We used a machine-learned model to estimate what the named method would give for every value below; these are not calculations or measurements. Some random noise has been added.

Estimated HSE06 | a vacancy with two As on neighbouring lattice sites in Ge after capturing interstitial Fe (remark: all defects neutral) | incremental interstitial binding energy | about 3.5 eV
The estimated HSE06 number for the binding energy (energy released when two neutral defects form a neutral pair) of the nearest-neighbour pair of substitutional Sc and a single H interstitial in silicon is 1.9 eV.
For N substituting for Si adjacent to one vanadium atom in an interstitial position in SiGe (F-43m), the association energy (energy released on pairing, with all species neutral) expected from estimated HSE06 is 2.8 eV.
According to estimated HSE06, the pairing energy (isolated neutral defects minus neutral pair, positive if bound) for a substitutional O atom directly beside Cl at an interstitial site in Si equals 3.39 eV.
Property: trapping energy (energy released when the neutral cluster binds one more neutral interstitial); system: the complex formed when one Cl atom in an interstitial position joins a single AlV defect in germanium; estimated HSE06 value: 2.9 eV.
